Within ML-r2SCAN+rVV10, a-GaBiS (atomic ratio Ga:Bi:S = 37:6:57) (remark: a learned potential made the glass) is found to have a modulus of elasticity of 42 GPa. The (010) surface plane of O11 S3 V2 [P21212] (from the bulk band edges) was studied in ML-DFT-r2SCAN, where its ionization potential equals 7.4 eV. The (0001) surface plane of Au1 Ba4 Mg8 Sc1 Y2 [R-3m] was studied in ML-DFT-r2SCAN, where its specific surface energy equals 0.5 J/m^2. F on Cs's site in CsTlZrF6 [P312] was studied in ML-r2SCAN with HSE06 band edges (remark: further charges may be stable), where its trap level E_t − E_v (0/-) equals 2.5 eV.